Machine-learning estimates, not calculations

We ran ML-estimated HSE on the V_B–O_i center in zinc-blende boron arsenide and found that its pair binding energy for p-type limit, EF = Ev (> 0 is attractive) is 1.56 eV.
When Si on Ge's site next to Sn on Ge's site in rutile GeO2 (space group P42/mnm) is calculated with ML-HSE, the pair binding energy for neutral defects (> 0 is attractive) is 0.04 eV.